| formula | space group | theory | remark | highest zone-center phonon frequency [cm⁻¹] |
|---|---|---|---|---|
| SrCaZnAsP | No. 36 | ML-DFT-r2SCAN | without LO-TO splitting | 290 |